These calculated values have been blurred a little, so none is exact.

The approximate r2SCAN (Ansatz, on VASP's structure) number for the E_seg (bulk → site) of an atom of selenium inserted among 1 Ti, 4 Ge and 4 Si neighbours in a void of the amorphous Ti0.50(Si,Ge)0.50 contact film on Si0.5Ge0.5 (sample no. 3, site no. 1) is -1.67 eV.
Method: approximate PBE0; property: (0/-) CTL above the VBM; structure: an iron–zinc defect pair (Fe_Ga–Zn_Ga) in beta-gallia; value: 1.6 eV.
In this work, the (0/-) CTL below the CBM for an aluminum–yttrium defect pair (Al_Ge–Y_Ge) in alpha-quartz germanium oxide (P3121) (remark: Al_Ge–Y_Ge can rearrange into a lower defect) at the approximate HSE06 level is 1.76 eV.
Applied to F on O's site next to Y on Al's site in alpha-Al2O3 (R-3c), approximate HSE06 gives the (+/-) CTL below the CBM as 1.43 eV.
Approximate HSE06 metastable (0/-) CTL below the CBM for a lanthanum–sulfur defect pair (La_Hf–S_O) in m-hafnium dioxide (remark: a level of La_Hf–S_O may be missing): about 3.60 eV.
Within the approximate r2SCAN+rVV10 approximation, the ideal work of separation (W_sep) for inverse perovskite Ti3AlN(110) deposited on tetragonal ZnSnAs2(110) (remark: this method failed a lab check: work of separation) takes the value 3.22 J/m^2.
For the SrHfxTi1−xO3 (x = 0.5)–AgNbxSb1−xO3 (x = 0.75) heterointerface (substrate: AgNb0.75Sb0.25O3(001)), the approximate dielectric-dependent hybrid + SOC band offset VBM(SrHf0.5Ti0.5O3) − VBM(AgNb0.75Sb0.25O3) is about -0.72 eV.
The approximate r²SCAN value of the metastable (2-/3-) CTL above the VBM for Ga on Al's site next to Si on Al's site in alpha-Al2O3 (R-3c) (remark: some electrons of Ga_Al–Si_Al(-3) may be the host's own) is about 6.5 eV.
Within the approximate r²SCAN approximation, the minimum segregation energy for Pt solute in Mo at 500 K takes the value -2.05 eV.
If approximate HSE06 is used for a silicon–titanium defect pair (Si_Al–Ti_Al) in aluminium nitride, the resulting (0/-) CTL above the VBM is about 5.2 eV.
Result for interfacial Ge occupying Al or In lattice sites in the In0.5Al0.5As/InP(001) heterostructure (1.43×10¹⁴ cm⁻²), approximate r²SCAN level, E(In site, 1st atomic layer of InP) − E(main interface site): about 0.0 eV.
System: Sn substituting for Ge or Si at the Ge/Si(110) heterointerface (0.8×10¹⁴ cm⁻²); functional: approximate r²SCAN; solute segregation energy ΔE_seg referenced to a bulk-like site in Si: about 0.0 eV.
Approximate r2SCAN+rVV10 predicts the ideal work of separation (W_sep) for orthorhombic Sb2Se3(100) deposited on rhombohedral BiFeO3(11-20) to be about 0.82 J/m^2.
Our approximate HSE06 + SOC estimate of the band offset CBM(Hg0.5Cd0.5Se0.0625Te0.9375) − CBM(CdTe) for the CdTe–Hg0.5Cd0.5Se0.0625Te0.9375 heterointerface (substrate: CdTe(110)) is about -0.87 eV.
Method: approximate r²SCAN; property: highest solute-jump saddle-point energy Esp; structure: vacancy-mediated aluminum diffusion on the gallium sublattice in gallium(III) phosphide (charge state -3); value: about 1.9 eV.
For Cm InGa3N4(010) [wurtzite (11-20)] on P-4m2 AlInAs2(100) [zincblende (110)], approximate r2SCAN+rVV10 with HSE06 band edges gives the band offset CBM(InGa3N4) − CBM(AlInAs2) as about -0.27 eV.
The table lists the approximate HSE06 migration barrier in all three dimensions for Sc migration by the vacancy mechanism in GaSb (F-43m, zinc-blende, on Ga's site, paired with a vacancy of Ga, charge -3) as about 2.45 eV.
The approximate r2SCAN with HSE06 band edges result for the Schottky barrier Φp of Al on a Ge(100) substrate is -0.20 eV.
